Rough figures, taken from calculations and perturbed at random

We ran approximate HSE06 on La on Hf's site next to interstitial Li in monoclinic HfO2 and found that its reaction energy gain for La_Hf(0) + Li_i(+1) → La_Hf–Li_i(+1) is 0.28 eV. We ran approximate HSE06 on the Ca-on-Zr substitution paired with the Nb_Zr substitutional defect at nearest-neighbour distance in m-ZrO2 (remark: the host may rearrange around Ca_Zr(0)) and found that its binding energy for all-neutral constituents is 2.41 eV. When Si on Ga's site next to Si on Ga's site in zinc-blende GaAs (F-43m) is calculated with approximate HSE06 (remark: at or just beyond a band edge in HSE06), the transition level above valence band (+2/+1) is 1.76 eV. We ran approximate HSE06 on the V_N defect as a nearest neighbour of Si on the B sublattice in cubic BN (remark: v_N can rearrange into a lower defect) and found that its binding energy (positive if they attract) (Si_B(-1) + v_N(-1) → Si_B–v_N(-2)) is 7.53 eV. We ran approximate HSE06 on a nearest-neighbor pair of an extra, interstitial N atom and P replacing a N atom in wurtzite GaN (remark: P_N–N_i(+5) has rearranged away from the named sites; P_N–N_i(+5) may not be converged; P_N–N_i(+3) has rearranged away from the named sites; the host may rearrange around P_N–N_i(+5)) and found that its position of the +5/+3 level above the VBM is -0.12 eV. When the S_Ge-F_i pair in diamond-cubic Ge is calculated with approximate HSE06, the binding energy (positive if they attract) (between neutral defects) is 1.1 eV. We ran approximate HSE06 on the As_Si-Si_i pair in diamond cubic Si (remark: As_Si–Si_i(-1) has rearranged away from the named sites) and found that its binding energy (attraction positive) for As_Si(+1) + Si_i(-1) + e⁻ → As_Si–Si_i(-1) is 1.44 eV. We ran approximate HSE06 on a nearest-neighbor pair of a vacant Si site and N at a C site in 4H-SiC (P63mc) (remark: N_C–v_Si can rearrange into a lower defect; v_Si can rearrange into a lower defect) and found that its binding energy (Fermi level at mid-gap) is 1.74 eV. When the Al_Si substitutional defect and an interstitial H atom side by side in zircon (ZrSiO4) is calculated with approximate HSE06, the binding energy (positive if they attract) (between neutral defects) is 6.11 eV. When a Li atom at an interstitial site beside substitutional Ca on the Ga sublattice in β-Ga2O3 (C2/m) is calculated with approximate HSE06, the binding energy associated with Ca_Ga(0) + Li_i(+1) → Ca_Ga–Li_i(+1) is 0.53 eV. We ran approximate HSE06 on the nearest-neighbour pair of Mg on the Hf sublattice and a single N atom replacing O in HfZrO4 (Pc) (an ordered alloy) (remark: the host may rearrange around Mg_Hf–N_O(0)) and found that its reaction energy gain for Mg_Hf(-2) + N_O(+2) → Mg_Hf–N_O(0) is 1.01 eV. When yttrium replacing an aluminum atom beside scandium on the aluminum site in wurtzite AlN is calculated with approximate HSE06, the ε(+1/0) above the valence band maximum is 0.27 eV.